- hexagonal Ba3Ta6Ge4O26 (space group P-62m, hexagonal), at T = 300 K: ML-r²SCAN isotopically pure κph 2.90 W/m·K
- orthorhombic BaRhCl5 (space group P2_12_12_1, orthorhombic), at T = 300 K: ML-r²SCAN isotopically pure κph 0.67 W/m·K
- LiSiO(AsO4) (space group C2/c), at 300 K: ML-r²SCAN isotopically pure κph 8.3 W/m·K
- Na2MnGe2S6 (space group Cc), temperature: 300: ML-r2SCAN+rVV10 isotopically pure average lattice thermal conductivity at room temperature (r2SCAN, BTE) 0.83 W/m·K
- triclinic RaZnAgTe2O5 (space group P1, triclinic): ML-r²SCAN isotopically pure average lattice thermal conductivity at room temperature (r2SCAN, BTE) 0.90 W/m·K
- orthorhombic KAl2S3 (space group Cmcm, orthorhombic), at T = 300 K: ML-r²SCAN isotopically pure κph 1.45 W/m·K
- rhombohedral BiBa2GdO6 (space group R3, rhombohedral), at T = 300 K: ML-r²SCAN isotopically pure κph 1.67 W/m·K
- monoclinic Cr2Bi6PbSe13 (space group P2_1/m, monoclinic), at T = 300 K: ML-r2SCAN+rVV10 isotopically pure κph 0.65 W/m·K
- rhombohedral RbHoSeO (space group R-3m, rhombohedral), at T = 300 K: ML-r²SCAN isotopically pure κph 4.3 W/m·K
- orthorhombic copper diphosphide (space group Pbam, orthorhombic), at T = 300 K: ML-r2SCAN+rVV10 isotopically pure κph 3.4 W/m·K
- triclinic In2CrF5 (space group P1, triclinic), at T = 300 K: ML-r2SCAN+U isotopically pure κph 0.86 W/m·K
- monoclinic TiV(AsO4)2 (space group C2, monoclinic), at T = 300 K: ML-r2SCAN+U isotopically pure κph 4.3 W/m·K
- orthorhombic Mg2HgO3 (space group Pmmn, orthorhombic): ML-r²SCAN isotopically pure average lattice thermal conductivity at room temperature (r2SCAN, BTE) 7.9 W/m·K
- CaW2O2(PO4)2 (space group Fddd), at 300 K: ML-r2SCAN+U isotopically pure κph 4.6 W/m·K
- trigonal Ba3V2Ge4O14 (space group P321, trigonal), at T = 300 K: ML-r²SCAN isotopically pure κph 3.07 W/m·K
- NdS6O16F7 (space group P-1), temperature: 300: ML-r²SCAN isotopically pure average lattice thermal conductivity at room temperature (r2SCAN, BTE) 0.74 W/m·K